Machine-learning estimates for materials that may not exist:

According to ML-r2SCAN, the (100) surface of Ag5AsS4 (Cmc21) (from the bulk band edges) has an ionization energy of 5.5 eV. At the ML-r2SCAN level, lithium in aluminum at 500 K shows a free energy of segregation to grain boundaries of -0.2 eV. According to ML-r2SCAN+U, triclinic BaErMgCr₂F₁₃ (P-1) (calculated at 300 K) has an isotopically pure lattice thermal conductivity of 1.8 W/(m K). At the ML-r2SCAN with HSE06's shift level, amorphous HfO$_{2}$-ZrO$_{2}$-La$_{2}$O$_{3}$ (molar ratio 50.6:34.5:14.9) (remark: a learned potential made the glass; this method failed a lab check) shows a predicted Tauc gap of 5.3 eV. According to ML-r2SCAN+U, TiRuO$_{4}$ (I4$_{1}$md) (remark: without LO-TO splitting) has a top optical phonon of 787 cm-1. According to ML-r2SCAN+D4, CsPbVO4 (P21/m) has a bulk modulus of 25 GPa. At the ML-r2SCAN+rVV10 level, Rb$_{6}$IClF$_{4}$ (Cmm2) shows a hole mass of 4 m_e. According to ML-r2SCAN, the (102) surface of SrMgZn (P4/nmm) has a surface energy of 0.6 J/m2. According to ML-r2SCAN+rVV10 with HSE06 band edges, a film of Ti$_{3}$Al(0001) on WSe$_{2}$(0001) (remark: this method failed a lab check) has an electron barrier of 0.6 eV. At the ML-r2SCAN level, La$_{4}$CuIn$_{3}$ (P4/mmm) shows a predicted band gap of 0.0 eV. At the ML-r2SCAN level, Cd$_{3}$BeTe$_{4}$ (I-42m) (temperature: 300) shows a mean lattice thermal conductivity with one isotope of each element at 300 K by the Boltzmann equation in r2SCAN of 5 W/(m K). According to ML-r2SCAN, Ba$_{2}$Sc$_{2}$O$_{5}$ (Ima2) (temp. 300 K) has an isotopically pure lattice thermal conductivity of 3.1 W/(m K). At the ML-BEEF-vdW, on RPBE's structures level, a LaAcAl$_{2}$O$_{6}$(111) slab (Fm-3m) shows an adsorption energy of H by BEEF-vdW of 0.8 eV. According to ML-r2SCAN, NaMg$_{2}$Cr$_{5}$Hg$_{2}$S$_{12}$ (Cm) has a mean electron mass of 1.2 m_e. At the ML-r2SCAN+rVV10 with HSE06 band edges level, a film of MoN(10-10) on NiTiO$_{3}$(0001) (remark: this method failed a lab check) shows an electron barrier of 1.0 eV. At the ML model of a dielectric-dependent hybrid with spin–orbit coupling level, a BiAlS$_{3}$/SrSnO$_{3}$ heterostructure, coherently strained to (001)-oriented SrTiO$_{3}$ (remark: this method failed a lab check) shows an electron barrier from the first layer into the second of 0.5 eV.